Estimates for ideal, clean interfaces

estimated r²SCAN+rVV10 run on Sn(100) on HfO2(111) (baddeleyite structure) (remark: this method failed a lab check: a work of adhesion's change between two substrates) finished: work of separation (WoS) = 0.48 J m-2
estimated r²SCAN+rVV10 run on Ca₄As₂O (001) deposited on InP (110) finished: work of interfacial separation = 0.63 J m-2
estimated r²SCAN+rVV10 run on BaS₃ (001) deposited on RbCaF₃ (100) finished: work of interfacial separation = 0.35 J m-2
estimated r²SCAN+rVV10 run on Fm-3m Al(110) on P63/mmc Sr(10-11) finished: work of interfacial separation = 1.68 J m-2
estimated r²SCAN+rVV10 run on BeSe (110) deposited on KNO₃ (112̄0) finished: work of interfacial separation = 0.49 J m-2
estimated r²SCAN+rVV10 run on TbMg (100) deposited on KMgF₃ (110) (remark: this method failed a lab check: work of separation) finished: work of interfacial separation = 1.09 J m-2
estimated r²SCAN+rVV10 run on TiSi (210) deposited on tetragonal HfO₂ (001) (remark: this method failed a lab check: work of separation) finished: work of interfacial separation = 1.8 J m-2
estimated r²SCAN+rVV10 run on Ta₂AlC (0001) deposited on SrPd₂ (100) finished: work of interfacial separation = 3.38 J m-2
estimated r²SCAN+rVV10 run on LiGa (111) deposited on RbNdS₂ (101̄1) (remark: this method failed a lab check: work of separation) finished: work of interfacial separation = 0.57 J m-2
estimated r²SCAN+rVV10 run on CoB (110) deposited on Cr₅B₃ (112) finished: work of interfacial separation = 5.75 J m-2
estimated r²SCAN+rVV10 run on WB₂ (0001) deposited on TlI (010) (remark: this method failed a lab check: work of separation) finished: work of interfacial separation = 1.21 J m-2
estimated r²SCAN+rVV10 run on TiAlN₂ (110) [rock salt (100)] deposited on Si (110) (remark: this method failed a lab check: work of separation) finished: work of interfacial separation = 1.46 J m-2